# Surrogate-model predictions for known or invented materials (not first-principles results)

compound & space group & case & method & remark & result \\
\hline
Pd$_{2}$Mo$_{7}$CoV$_{14}$ & Amm2 & - & ML-GGA-PBEsol & - & bulk modulus 235 GPa \\
CoRh4Cu2As & P4/mmm & - & ML-r²SCAN & - & plasma frequency ω$_{p}$ 4.3 eV \\
Ag$_{2}$BaSiTeSe$_{3}$ & Cm & - & ML-r2SCAN and r2SCAN+rVV10 & - & static dielectric constant ε$_{0}$ 12 \\
K3BiO & Cm & interstitial H & an ML model of the study of a defect (r2SCAN+rVV10, against HSE06's band edges) & further charges may be stable & defect formation energy E$_{f}$ (E$_{F}$ at midgap, most favorable chemical potentials) 1.0 eV \\
Ba3Cu2Cd2Sb4 & P-3m1 & - & ML-r2SCAN and r2SCAN+rVV10 & - & ε$_{inf}$ 13 \\
amorphous La48Zr25N20Ni7 oxide & - & - & ML-r2SCAN+rVV10 & a learned potential made the glass & E 88 GPa \\
Bi$_{2}$Se$_{3}$(0001) (R$\bar{3}$m)/BaHBr(001) (P4/nmm) interface & - & - & ML-r2SCAN+rVV10 with HSE06 band edges & - & VBM of the film relative to the substrate 0.4 eV \\
Im-3m Mo(100) on R-3m BaGeF6(11-20) & - & - & ML-r2SCAN+rVV10 with HSE06 band edges & this method failed a lab check & n-type Schottky barrier 1.4 eV \\
melt-quenched amorphous Si$_{0.6}$Y$_{0.34}$Ti$_{0.06}$O$_{x}$N$_{y}$ (N/(N+O) = 0.29) & - & - & ML-r²SCAN & a learned potential made the glass & formation energy per atom -2.7 eV/atom \\
Gd2Ta5Cr3O20 & P-1 & - & ML-r2SCAN+U & - & shear elastic modulus 95 GPa \\
Zr$_{5}$Ge$_{3}$/AlSb(110) stack & - & - & ML-r2SCAN with HSE06 band edges & this method failed a lab check & n-type Schottky barrier 0.8 eV \\
Y0.5Bi0.5ScO3/YSc0.25In0.75O3 on SrTiO3(001) & - & - & an ML model of a dielectric-dependent hybrid+SOC & this method failed a lab check & VBM of the first layer relative to the second layer 0.9 eV \\
amorphous Zr45Hf33Ir22 oxide & - & - & ML-r²SCAN & a learned potential made the glass & static dielectric constant ε$_{0}$ 20 \\
HgTl$_{4}$F$_{4}$(310) surface & I4/m & - & ML-r2SCAN+rVV10 & - & ionization potential 5.0 eV \\
Cd2CaB6O12 & R-3c & (10-14) surface, from the bulk band edges & ML-r²SCAN & - & ionization potential 7.3 eV \\
Mo$_{3}$MnMg$_{2}$O$_{12}$ & P3m1 & - & ML-r2SCANh & - & ε$_{inf}$ 3.6 \\
MgCa$_{3}$Na$_{3}$As$_{7}$ & C2/c & - & ML-r²SCAN & - & shear elastic modulus 25 GPa \\
BiNb3O9 & C2 & - & ML-HSE & - & ε$_{inf}$ 5.2 \\
Zn0.4375Cd0.5625Se/In0.625Al0.375P on Zn0.125Cd0.875Se(001) & - & - & ML-HSE06+SOC & this method failed a lab check & CBM of the second layer relative to the first layer 0.5 eV \\
Cr$_{6}$CN & P$\bar{1}$ & - & ML-HSE & - & predicted energy band gap 0.0 eV \\
R-3m PdCoO2(01-12) on C2/m As2Te3(100) & - & - & ML-r2SCAN+rVV10 with HSE06 band edges & this method failed a lab check & n-type Schottky barrier 0.2 eV \\
C$_{7}$H$_{15}$NaO$_{7}$Hg & P2$_{1}$ & - & ML-HSE & - & predicted energy band gap 4.8 eV \\
AgCdO3·H2O & Amm2 & - & ML-r²SCAN & - & E$_{form}$ -0.8 eV/atom \\
TiLu$_{3}$O$_{6}$ & R$\bar{3}$ & - & ML-r²SCAN & - & bulk modulus 169 GPa \\